Machine-learning estimates, not calculations

P-6m2 WN(10-10) on R-3m RbHoSe2(10-11) | ML-predicted r²SCAN+rVV10 (remark: this method failed a lab check: work of separation) | work of separation: 0.34 J/m²
YCu₅(10-10)/MgPdF₆(0001) interface | ML-predicted r²SCAN+rVV10 (remark: this method failed a lab check: work of separation) | work of separation: 6.95 J/m²